Estimates, from a fitted model

For each compound: ML-estimated formation enthalpy [eV/atom]; ML-estimated Young's modulus [GPa]; ML-estimated atomic volume Ω [Å³]; ML-estimated Debye temperature [K]
TmP, -1.7 156 21.8 350
Mg<sub>5</sub>F<sub>2</sub>O<sub>4</sub>, -3.3 233 9.84 800
GeSb<sub>2</sub>S<sub>4</sub>, -0.31 40.2 24.2 220
Ba<sub>3</sub>N<sub>2</sub>, -0.67 35.7 27.6 160
La<sub>0.02</sub>Y<sub>1.98</sub>O<sub>3</sub>, -3.9 175 15.01 480
tetragonal SmBi<sub>2</sub>BrTe<sub>4</sub> (No. 123), -0.74 43.6 32.8 160
EuBr<sub>2</sub>, -2.4 32.5 31.8 160
Se<sub>2</sub>Br, -0.13 19.5 29.6 140